CrNi₉As₈ (chromium nickel arsenide) [Pmmm, No. 47] | ML-r²SCAN | interband ε2 (3 eV): 10
NiPt6Zn [P4/mmm] | ML-r²SCAN | interband ε2 (3 eV): 12
Hf₃ZrV₄Ni₁₀Rh₁₀ [R3m, No. 160] | ML-r²SCAN | interband ε2 (3 eV): 24
Sc2NbC2N [P-3m1] | ML-r²SCAN | interband ε2 (3 eV): 11